Neural-network predictions for known or invented materials (not simulated directly)

| formula | space group | system | theory | result |
|---|---|---|---|---|
| C₁₃H₁₈Ga₃ | P2₁ | - | ML-r²SCAN+rVV10 | density 1.76 g/cm³ |
| Cr₃LaO₆ | R3̄ | temperature: 300 K | ML-r²SCAN | frequency below which heat is carried (50%) 67.2 cm-1 |
| Mg3La3Pd4 | Amm2 | - | ML-r²SCAN | colour CIELAB (L*) 77.7 |
| Sr3PrMg2Bi2Se | P6322 | - | ML-r²SCAN | interband ε2 (0.5 eV) 11.9 |